According to ML-r²SCAN+rVV10, NpO2(CO3) [Imm2] has a density-of-states mass md* for holes of 31.2 m₀.